## La<sub>0.5</sub>Y<sub>0.5</sub>Sc<sub>0.25</sub>In<sub>0.75</sub>O<sub>3</sub>/barium titanate heterojunction, coherently strained to (001)-oriented Ba<sub>0.5</sub>Pb<sub>0.5</sub>HfO<sub>3</sub>
an ML model of a dielectric-dependent hybrid+SOC results
remark: this method failed a lab check
hole barrier from the first layer into the second: -0.4 eV

## lead metastannate/Ba<sub>0.5</sub>Pb<sub>0.5</sub>Zr<sub>0.5</sub>Ge<sub>0.5</sub>O<sub>3</sub> heterojunction, coherently strained to (001)-oriented SrZrO<sub>3</sub>
an ML model of a dielectric-dependent hybrid+SOC results
remark: this method failed a lab check
hole barrier from the first layer into the second: 0.1 eV

## SrZr<sub>x</sub>Ti<sub>1−x</sub>O<sub>3</sub> (x = 0.5)/Sr<sub>x</sub>Pb<sub>1−x</sub>ZrO<sub>3</sub> (x = 0.5) heterojunction, coherently strained to (001)-oriented PbSnO<sub>3</sub>
an ML model of a dielectric-dependent hybrid+SOC results
remark: this method failed a lab check
hole barrier from the first layer into the second: -1.0 eV

## SrTiO3/K0.5Ag0.5Ta0.75Nb0.25O3 on BaSn0.5Ti0.5O3(001)
an ML model of a dielectric-dependent hybrid+SOC results
remark: this method failed a lab check
hole barrier from the first layer into the second: 0.1 eV